Wherever a method is named below, the value is a machine-learned estimate of what it would give, not a calculation or measurement. Some random noise has been added.

We consider a chromium interstitial defect next to substitutional germanium in silicon-I, for which the ML-HSE06 pairing energy for neutral pair from neutral constituents (positive means attraction) is -0.1 eV.
We consider Ga on Si's site next to interstitial Zr in zinc-blende SiGe (F-43m, an ordered alloy), for which the ML-HSE06 association energy for neutral defects (> 0 is attractive) is 1.6 eV.
With ML-HSE06, the vacancy-dopant cluster binding energy (amount by which the neutral cluster lies below all its isolated neutral parts) for a vacancy decorated with one Bi and two Se on adjacent substitutional sites in Si is 7.14 eV.
Estimated interstitial binding energy (relative to the existing neutral cluster and a distant neutral interstitial, positive if bound) for diamond cubic Si (Fd-3m) containing the C_i defect attached to a complex of one vacancy and three B on adjoining lattice sites (ML-HSE06): 3.6 eV.
Applied to Se on Si's site next to interstitial Zr in zinc-blende SiGe (F-43m, an ordered alloy), ML-HSE06 gives the pairing energy (neutral defects, positive if bound) as 1.5 eV.
Going by ML-HSE06, the E_bind for neutral defects (positive if bound) for a defect pair of an antimony-on-silicon substitution and oxygen in an interstitial position in zinc-blende SiGe (ordered alloy) should be 0.9 eV.
The ML-HSE06 value of the total binding energy (neutral cluster relative to all its separate neutral parts, positive if bound) for a cluster of two Mg and two P substituted next to a vacancy in diamond-cubic Ge (Fd-3m) is about 5.19 eV.
Modelling interstitial niobium added to the vacancy-centred S3V cluster in diamond cubic Si (Fd-3m) (remark: all defects neutral) with ML-HSE06, one finds that the incremental interstitial binding energy is 1.1 eV.
Method: ML-HSE06; property: pair binding energy for neutral defects (isolated defects minus complex); structure: a defect pair of an As-on-Si substitution and a Hf-on-Ge substitution (As_{Si}–Hf_{Ge}) in zinc-blende Si0.5Ge0.5 (an ordered alloy); value: 1.21 eV.
The short answer is that the ML-HSE06 binding energy of the complex for neutral pair from neutral constituents (energy cost of separating the pair) for a defect pair of interstitial Fe and interstitial Nb (Fe(i)–Nb(i)) in diamond-cubic Ge is 2.0 eV.
We consider an extra nickel atom between lattice sites bound to the vacancy-centred Se4V cluster in diamond-cubic Ge (Fd-3m, No. 227), for which the ML-HSE06 sequential binding energy (energy with which the preformed neutral cluster holds one further neutral interstitial) is 1.15 eV.
The entry for a pair made of an Ag substitutional and the Li interstitial ($\mathrm{Ag_{Si}}$–$\mathrm{Li_{i}}$) in silicon records the ML-HSE06 association energy for neutral pair from neutral constituents (isolated defects minus complex) as about 1.5 eV.
For reference, the ML-HSE06 pairing energy (neutral defects, positive = bound) for a silicon vacancy adjacent to vanadium on the silicon site in zinc-blende Si0.5Ge0.5 (F-43m, #216, ordered mixed crystal) is 2.3 eV.
The ML-HSE06 data give the trap binding energy (last interstitial only, all species neutral, positive if trapped) for an extra chromium atom between lattice sites bound to a vacancy whose nearest neighbours include two Bi in diamond cubic elemental silicon (Fd-3m, cubic) as about 2.2 eV.
[ML-HSE06] The E_bind (energy cost of separating the pair) for neutral defects for Fe substituting for Si adjacent to Sr substituting for Ge in zinc-blende Si0.5Ge0.5 (ordered alloy) is about 1.8 eV.
